Rough figures, taken from calculations and perturbed at random

{"compound": "diamond-cubic C", "system": "manganese hopping between interstitial positions, neutral charge state, unpaired electrons: 1", "method": "approximate HSE06", "remark": "If the spin changes on the way, to 3 unpaired electrons, the barrier in r2SCAN could be as low as 1.38 eV; If the spin changes on the way, to 3 unpaired electrons, the barrier in HSE06 could be as low as 0.82 eV", "migration barrier (in all three dimensions) [eV]": 1.11}
{"compound": "Al2O3", "space_group": "R-3c", "system": "Ge migration by the interstitial mechanism, corundum, charge 0", "method": "approximate HSE06", "migration barrier (within the (0 0 1) plane) [eV]": 2.14}
{"compound": "hexagonal BN", "system": "argon hopping between interstitial positions, neutral charge state", "method": "approximate HSE06", "migration barrier (within the (0 0 1) plane) [eV]": 0.2}
{"compound": "zinc-blende CdTe", "system": "bromine hopping between interstitial positions, 1+ charge state", "method": "approximate r2SCAN", "migration barrier (in all three dimensions) [eV]": 0.59}
{"compound": "orthorhombic YF₃", "system": "copper hopping between interstitial positions, 2+ charge state, unpaired electrons: 1", "method": "approximate r2SCAN", "migration barrier (along [0 1 0]) [eV]": 1.65}
{"compound": "bixbyite In₂O₃", "system": "germanium hopping between interstitial positions, 2+ charge state", "method": "approximate r2SCAN", "migration barrier (in all three dimensions) [eV]": 0.87}
{"compound": "GeO2", "space_group": "P42/mnm", "system": "Al migration by the vacancy mechanism, rutile, on Ge's site, paired with a vacancy of Ge, charge -5", "method": "approximate r2SCAN", "remark": "The guest and the vacancy have formal charges of one sign, so they may repel, and be kept together only by the definition", "migration barrier (along [1 -1 0]) [eV]": 2.08}
{"compound": "β-Ga₂O₃", "system": "aluminum hopping between interstitial positions, 3+ charge state", "method": "approximate r2SCAN", "migration barrier (along [0 0 1]) [eV]": 0.84}
{"compound": "HfO2", "space_group": "Pca21", "system": "N migration by the interstitial mechanism, polar orthorhombic, charge -3", "method": "approximate HSE06", "remark": "r2SCAN's barrier changed by -0.35 eV from the smaller supercell to the larger, so it may not be converged in the cell's size", "migration barrier (along [0 0 1]) [eV]": 1.84}
{"compound": "garnet Y₃Al₅O₁₂", "system": "phosphorus hopping between interstitial positions, 1- charge state", "method": "approximate HSE06", "remark": "In r2SCAN a form with the displaced host atom further from the guest, or the host further rearranged, lies up to 0.3 eV below the lowest compact form", "migration barrier (in all three dimensions) [eV]": 0.49}
{"compound": "ZrSiO4", "space_group": "I41/amd", "system": "H migration by the interstitial mechanism, zircon-type, charge +1", "method": "approximate r2SCAN", "migration barrier (along [0 0 1]) [eV]": 0.62}
{"compound": "rhombohedral LaAlO₃", "system": "argon hopping between interstitial positions, neutral charge state", "method": "approximate r2SCAN", "migration barrier (in all three dimensions) [eV]": 0.72}
{"compound": "tetragonal ZrO₂", "system": "diffusion of zirconium-site yttrium via zirconium vacancies, 5- charge state", "method": "approximate r2SCAN", "remark": "r2SCAN's barrier changed by -0.88 eV from the smaller supercell to the larger, so it may not be converged in the cell's size; The guest and the vacancy have formal charges of one sign, so they may repel, and be kept together only by the definition; With this defect the whole of the smaller supercell can distort from the tetragonal structure, and fall in r2SCAN by 0.9 eV; The lowest form's or the saddle's largest moves, in the smaller cell and then in HSE06, add up to over 0.8 Å, so HSE06's value is less sure", "migration barrier (within the (0 0 1) plane) [eV]": 3.17}
{"compound": "bulk 2H-WS₂", "system": "aluminum hopping between interstitial positions, 1+ charge state", "method": "approximate HSE06", "remark": "r2SCAN's barrier changed by -0.12 eV from the smaller supercell to the larger, so it may not be converged in the cell's size", "migration barrier (within the (0 0 1) plane) [eV]": 1.4}
{"compound": "orthorhombic Si₂N₂O", "system": "diffusion of nitrogen-site fluorine via nitrogen vacancies, 3+ charge state", "method": "approximate r2SCAN", "remark": "r2SCAN's barrier changed by -0.31 eV from the smaller supercell to the larger, so it may not be converged in the cell's size; The guest and the vacancy have formal charges of one sign, so they may repel, and be kept together only by the definition; At the highest saddle the closed shell isn't the lowest electronic state", "migration barrier (along [0 1 0]) [eV]": 4.33}
{"compound": "fcc Ag", "system": "carbon hopping between interstitial positions", "method": "approximate r2SCAN", "migration barrier (in all three dimensions) [eV]": 0.98}
{"compound": "GaP", "space_group": "F-43m", "system": "Si migration by the vacancy mechanism, zinc-blende, on Ga's site, paired with a vacancy of Ga, charge -2", "method": "approximate HSE06", "migration barrier (in all three dimensions) [eV]": 3.13}
{"compound": "InP", "space_group": "F-43m", "system": "Mg migration by the interstitial mechanism, zinc-blende, charge +2", "method": "approximate r2SCAN", "migration barrier (in all three dimensions) [eV]": 1.12}
{"compound": "InGaAs2", "space_group": "P-4m2", "system": "Ar migration by the interstitial mechanism, ordered zinc-blende, charge 0", "method": "approximate r2SCAN", "remark": "In r2SCAN, at the highest saddle, a mostly filled level lies 0.19 eV above the host's conduction edge, so with that method's gap the defect may not hold this charge there", "migration barrier (within the (0 0 1) plane) [eV]": 1.18}
{"compound": "tetragonal SrTiO₃", "system": "manganese hopping between interstitial positions, 2+ charge state, unpaired electrons: 3", "method": "approximate HSE06", "remark": "If the spin changes on the way, to 5 unpaired electrons, the barrier in r2SCAN in the smaller cell could be as low as 1.53 eV", "migration barrier (in all three dimensions) [eV]": 2.23}
{"compound": "fluorite-type NiSi₂", "system": "diffusion of silicon-site germanium via silicon vacancies", "method": "approximate r2SCAN", "migration barrier (in all three dimensions) [eV]": 1.93}
{"compound": "zinc-blende ZnSe", "system": "diffusion of zinc-site tin via zinc vacancies, neutral charge state", "method": "approximate r2SCAN", "migration barrier (in all three dimensions) [eV]": 1.41}
{"compound": "hexagonal La₂O₃", "system": "ruthenium hopping between interstitial positions, 1+ charge state, unpaired electrons: 1", "method": "approximate r2SCAN", "migration barrier (within the (0 0 1) plane) [eV]": 1.72}
{"compound": "BeO", "space_group": "P63mc", "system": "In migration by the vacancy mechanism, wurtzite, on Be's site, paired with a vacancy of Be, charge -1", "method": "approximate HSE06", "migration barrier (within the (0 0 1) plane) [eV]": 1.71}